Surrogate-model predictions

According to ML-r2SCAN+rVV10, R-3c LaCuO3(11-20) on R-3m Sr3V2O8(01-12) (remark: this method failed a lab check: work of separation) has a W_sep of 1.3 J/m2.
According to ML-r2SCAN+rVV10, cubic CdF2(110) covered by monoclinic GdTaO4(010) has a W_sep of 1.2 J/m2.
At the ML-r2SCAN+rVV10 level, monoclinic Lu2Si2O7(110) covered by orthorhombic CaH2(100) shows a W_sep of 1.1 J/m2.
At the ML-r2SCAN+rVV10 level, cubic SiGe(110) covered by cubic Co2FeAl(110) (remark: this method failed a lab check: work of separation) shows a W_sep of 3.2 J/m2.